Estimates, from a fitted model

For each compound: ML-estimated formation energy [eV/atom]; ML-estimated Debye θ [K]
MoBa4 = 0.15 100
Y2Al2Co3O9 = -2.8 540
ClF = -0.50 170
InAgBr3 = -0.8 120
Sr7Ti3NiO14 = -3.2 490
CaV(SiO3)2 (C2/c) = -3.1 620
SrAs2 = -0.8 240
As2Cl9Er = -1.3 160
ScMn9N7 = -0.65 550
Mn3N0.585S1.365 = -0.59 390
IrNi = 0.02 390
Ni2TiO4 = -2.1 580
TlSeCl = -0.60 130
CaAlSiO4Br = -3.2 520
BaAg6O8 = -0.54 260
Cs0.25Rb0.75ClO4 (Pnma) = -0.75 210